Machine-learning estimates, not calculations

## rutile stannic oxide (P4$_2$/mnm), pair made of a germanium atom occupying a tin lattice site and a calcium atom occupying a tin lattice site
surrogate HSE results
binding energy of the complex for (Ca$_{Sn}$–Ge$_{Sn}$)$^{0}$ formed from Ca$_{Sn}^{0}$ + Ge$_{Sn}^{0}$ (positive if bound): 0.61 eV

## cubic diamond (carbon), pair made of fluorine in an interstitial position and a substitutional phosphorus atom
ML-predicted HSE results
binding energy of the complex for (P$_{C}$–F$_{i}$)$^{0}$ formed from P$_{C}^{+}$ + F$_{i}^{-}$ (positive if bound): 0.97 eV

## monoclinic gallium(III) oxide, pair made of an oxygen vacancy defect and an oxygen antisite on the gallium site
surrogate HSE results
binding energy of the complex for (O$_{Ga}$–Vac$_{O}$)$^{-}$ formed from O$_{Ga}^{-}$ + Vac$_{O}^{0}$ (positive if bound): 1.99 eV

## monoclinic HfO2 (P21/c), Fe on Hf's site next to Si on Hf's site
surrogate HSE results
binding energy of the complex for (Fe$_{Hf}$–Si$_{Hf}$)$^{3-}$ formed from Fe$_{Hf}^{2-}$ + Si$_{Hf}^{-}$ (positive if bound): 0.02 eV

## bixbyite In2O3 (Ia-3), Sb on In's site next to Ta on In's site
ML-predicted HSE results
binding energy of the complex for (Sb$_{In}$–Ta$_{In}$)$^{3+}$ formed from Sb$_{In}^{2+}$ + Ta$_{In}^{2+}$ + e⁻ (positive if bound): -0.93 eV

## diamond cubic silicon (Fd$\bar{3}$m), pair made of sodium in an interstitial position and lithium in an interstitial position
estimated HSE results
binding energy of the complex for (Li$_{i}$–Na$_{i}$)$^{2+}$ formed from Li$_{i}^{+}$ + Na$_{i}^{+}$ (positive if bound): -0.33 eV

## α-quartz germania (P3$_1$21), pair made of a germanium vacancy defect and a cadmium atom occupying a germanium lattice site
ML-HSE results
binding energy of the complex for Fermi level at the host's own trapped hole's level (positive if bound): 2.83 eV

## magnesia (MgO) (Fm$\bar{3}$m), pair made of a titanium atom occupying a magnesium lattice site and a potassium atom occupying a magnesium lattice site
ML-predicted HSE results
binding energy of the complex for (K$_{Mg}$–Ti$_{Mg}$)$^{0}$ formed from K$_{Mg}^{-}$ + Ti$_{Mg}^{+}$ (positive if bound): 0.57 eV

## wurtzite GaN (P63mc), Fe on Ga's site next to Ta on Ga's site
ML-HSE results
binding energy of the complex for (Fe$_{Ga}$–Ta$_{Ga}$)$^{2+}$ formed from Fe$_{Ga}^{0}$ + Ta$_{Ga}^{2+}$ (positive if bound): 0.11 eV

## 2H-molybdenum disulphide, pair made of a tellurium atom occupying a sulfur lattice site and a lithium atom occupying a molybdenum lattice site
estimated HSE results
binding energy of the complex for (Li$_{Mo}$–Te$_{S}$)$^{3-}$ formed from Li$_{Mo}^{3-}$ + Te$_{S}^{0}$ (positive if bound): 0.37 eV

## ZnTe (F-43m), Sn on Zn's site next to interstitial Be
estimated HSE results
binding energy of the complex for (Sn$_{Zn}$–Be$_{i}$)$^{4+}$ formed from Sn$_{Zn}^{2+}$ + Be$_{i}^{2+}$ (positive if bound): -1.41 eV

## diamond-cubic germanium, pair made of a substitutional zinc atom and a substitutional sulfur atom
estimated HSE results
binding energy of the complex for neutral defects (positive if bound): 2.47 eV

## IGZO (InGaZnO$_4$) (P2/m), pair made of hydrogen in an interstitial position and a magnesium atom occupying a zinc lattice site, long-range-ordered alloy
ML-estimated HSE results
binding energy of the complex for neutral defects (positive if bound): 0.03 eV

## zincblende cadmium telluride (F$\bar{4}$3m), pair made of nitrogen in an interstitial position and beryllium in an interstitial position
ML-estimated HSE results
binding energy of the complex for n-type limit, E$_F$ = E$_c$ (positive if bound): 1.41 eV

## cubic yttria, pair made of a fluorine atom occupying an oxygen lattice site and a barium atom occupying an yttrium lattice site
surrogate HSE results
binding energy of the complex for n-type limit, E$_F$ = E$_c$ (positive if bound): 0.02 eV

## zincblende indium(III) phosphide (F$\bar{4}$3m), pair made of a magnesium atom occupying an indium lattice site and a gallium atom occupying a phosphorus lattice site
surrogate HSE results
binding energy of the complex for (Ga$_{P}$–Mg$_{In}$)$^{+}$ formed from Ga$_{P}^{2+}$ + Mg$_{In}^{-}$ (positive if bound): 1.07 eV

## β-silicon nitride, pair made of manganese in an interstitial position and a titanium atom occupying a silicon lattice site
ML-predicted HSE results
binding energy of the complex for (Ti$_{Si}$–Mn$_{i}$)$^{+}$ formed from Ti$_{Si}^{0}$ + Mn$_{i}^{+}$ (positive if bound): 0.72 eV

## monoclinic zirconium dioxide, pair made of copper in an interstitial position and an yttrium atom occupying a zirconium lattice site
ML-estimated HSE results
binding energy of the complex for Fermi level at the host's own trapped hole's level (positive if bound): 0.37 eV

## 2H-tungsten diselenide (P6$_3$/mmc), pair made of a selenium vacancy defect and a sodium atom occupying a tungsten lattice site
ML-predicted HSE results
binding energy of the complex for p-type limit, E$_F$ = E$_v$ (positive if bound): 1.63 eV

## HfSiO4 (I41/amd), P on Si's site next to Sc on Hf's site
surrogate HSE results
binding energy of the complex for E$_F$ = E$_v$ + E$_g$/2 (positive if bound): 0.46 eV

## 2H-tungsten disulphide, pair made of nitrogen in an interstitial position and a selenium atom occupying a sulfur lattice site
surrogate HSE results
binding energy of the complex for (Se$_{S}$–N$_{i}$)$^{-}$ formed from Se$_{S}^{0}$ + N$_{i}^{-}$ (positive if bound): -0.03 eV

## 4H-silicon carbide, pair made of manganese in an interstitial position and lithium in an interstitial position
estimated HSE results
binding energy of the complex for (Li$_{i}$–Mn$_{i}$)$^{+}$ formed from Li$_{i}^{+}$ + Mn$_{i}^{0}$ (positive if bound): 0.66 eV

## calcium fluoride (CaF$_2$) (Fm$\bar{3}$m), pair made of a selenium atom occupying a fluorine lattice site and a chlorine atom occupying a fluorine lattice site
surrogate HSE results
binding energy of the complex for n-type limit, E$_F$ = E$_c$ (positive if bound): 0.68 eV

## zincblende zinc(II) selenide (F$\bar{4}$3m), pair made of a niobium atom occupying a zinc lattice site and a boron atom occupying a zinc lattice site
ML-predicted HSE results
binding energy of the complex for (B$_{Zn}$–Nb$_{Zn}$)$^{2+}$ formed from B$_{Zn}^{+}$ + Nb$_{Zn}^{+}$ (positive if bound): -0.15 eV